Machine-learning estimates, not calculations

## body-centered tetragonal In(101) deposited on rhombohedral BaTiO₃(112̄0)
ML-estimated r2SCAN+rVV10 results
remark: this method failed a lab check: work of separation
work of separation: 0.7 J/m²

## Ag(001) in contact with Ca-terminated CaTiO₃(010)
ML-estimated r2SCAN+rVV10 results
remark: this method failed a lab check: a work of adhesion's change between two substrates
work of separation: 0.7 J/m²

## Ruddlesden-Popper Ca₃Ti₂O₇(110) deposited on orthorhombic MgSiN₂(010)
ML-estimated r2SCAN+rVV10 results
work of separation: 2.1 J/m²

## orthorhombic Co₂Si(001) deposited on cubic RuGe(100)
ML-estimated r2SCAN+rVV10 results
remark: this method failed a lab check: work of separation
work of separation: 3.7 J/m²